Within ML-r2SCAN with hybrid band edges, the amorphous Tb$_{2}$O$_{3}$–MoS$_{2}$ monolayer interface (remark: a learned potential made the glass; this method failed a lab check; 4f levels left out) is found to have an electron injection barrier of 3.3 eV.
a La$_{3}$V electrode on amorphous HfSiO$_{4}$ was studied in ML-r2SCAN (remark: a learned potential made the glass), where its unrelaxed work of separation equals 2.8 J/m².
Within ML-r2SCAN+rVV10, bilayer HfNbSe4 (remark: this method failed a lab check) is found to have a work of adhesion (W$_{ad}$) of 0.34 J/m².
Within ML-r2SCAN+rVV10 with HSE06 band edges, an Ag(111) coating on ZnWO$_{4}$(010) (wolframite structure) is found to have an electron barrier height of 0.7 eV.
Within ML-r2SCAN, amorphous Ge15As10Se75 (remark: a learned potential made the glass) is found to have a static dielectric constant of 8.
a CuZn(110) coating on Al$_{2}$SiO$_{5}$(101) (andalusite structure) was studied in ML-r2SCAN+rVV10 with HSE06 band edges, where its electron barrier height equals 2.8 eV.
Within ML-r2SCAN, ZnGa$_{10}$Au$_{7}$ (P2/m) is found to have a heat of formation of -0.2 eV/atom.
Within ML-r2SCAN+rVV10 on a learned potential's paths, lanthanum vacancy migration in LaYTeSe (R3m) (path: the easiest) is found to have an E$_{m}$ of 2.0 eV.